| Formula | Space group | System | Functional | Remark | Result |
|---|---|---|---|---|---|
| AlSb/Al0.125Ga0.875As0.6875Sb0.3125 on GaSb(001) | - | - | ML-HSE06 + spin-orbit coupling | this method failed a lab check | VBM of the first layer relative to the second layer -0.25 eV |
| tetragonal O6 S2 Si1 | I4$_1$/a, tetragonal | - | ML-hybrid DFT (HSE06) | - | predicted electronic band gap 6.36 eV |
| EuCuSF | Ama2 | - | ML-PBEsol+U | - | static ε$_r$ 13.8 |
| orthorhombic Hf2 Hg1 O5 | Cmcm, orthorhombic | carbon substitutional on oxygen (C$_{\mathrm{O}}$) | ML-r2SCAN with HSE06 band edges | further charges may be stable | acceptor ionization energy (−1/0) 2.37 eV |